Estimates for ideal, clean interfaces

Cu3Au-type PaIr<sub>3</sub>(100)/cubic LiCl(100) interface by ML-r2SCAN+rVV10 (remark: this method failed a lab check: work of separation) -> W<sub>sep</sub> 0.7 J/m²
I-42m Cu2HgSiTe4(110) on I-42d AgAlTe2(110) by ML-r2SCAN+rVV10 -> W<sub>sep</sub> 0.6 J/m²
monoclinic TaSe<sub>3</sub>(001)/cubic Cs<sub>2</sub>PbCl<sub>6</sub>(111) interface by ML-r2SCAN+rVV10 (remark: this method failed a lab check: work of separation) -> W<sub>sep</sub> 0.2 J/m²
orthorhombic CaAg(010)/cubic Ta<sub>3</sub>Al<sub>2</sub>C(100) interface by ML-r2SCAN+rVV10 -> W<sub>sep</sub> 2.3 J/m²